ML estimates:

ML-r2SCAN+U and HSE06 gives Li4NiRuO6 [Cmm2] a static dielectric constant of 17.0.
ML-r2SCAN and HSE06 predicts that Sr4Gd2O9 [P321, #150] has a static dielectric constant of 13.1.
ML-r²SCAN predicts that AgSc(HfO3)2 [C2/c, #15] has a static dielectric constant of 14.3.
ML-r²SCAN gives NaCa2RhO4 [Cmmm, #65] a static dielectric constant of 11.7.
ML-r²SCAN gives CaMoO4 [P2/c, #13] a static dielectric constant of 14.4.
ML-r2SCAN+U and HSE06 predicts that MgFe2F6 [P4_2nm, #102] has a static dielectric constant of 5.95.
ML-r2SCAN+U, with HSE06's ε∞ gives YFe2O5 [P-1, #2] a static dielectric constant of 19.0.
ML-r2SCANh gives Sc2MoO6 [P321, #150] a static dielectric constant of 39.6.
ML-r2SCANh gives Rb6La4Mg3Re3N15 [P-1, #2] a static dielectric constant of 13.3.
ML-r²SCAN predicts that Ni2TmSbO6 [Pmn2_1, #31] has a static dielectric constant of 13.4.
ML-r²SCAN predicts that K2AsP2 [Fmmm, #69] has a static dielectric constant of 7.9.
ML-r2SCAN and r2SCAN+rVV10 gives BaAg4S3 [Cmcm, #63] a static dielectric constant of 19.6.